Surrogate-model predictions

At the ML-estimated r2SCAN level, interstitial Mo diffusion in SnO (P4/nmm) (tetragonal, charge +2) shows a migration barrier of 0.89 eV. According to estimated r2SCAN, Ge in interstitial configuration with charge -2 in wurtzite AlN has a migration barrier of 1.36 eV. According to ML-estimated HSE06, a nearest-neighbor pair of a K_i interstitial and a Re atom occupying a Si site in 4H-SiC has a pair binding energy (Re_Si(-1) + K_i(+1) → Re_Si–K_i(0)) of 1.07 eV. According to ML-estimated HSE06, a single C interstitial directly beside a single Zr atom replacing Ga in β-Ga2O3 has a binding energy (positive if they attract) (between neutral defects) of 0.25 eV.